Neural-network predictions for real and hypothetical materials.

Within ML-r2SCAN, V<sub>4</sub>S<sub>9</sub>Br<sub>4</sub> [P4/nmm, #129] is found to have a r2SCAN electronic dielectric constant of 5.41.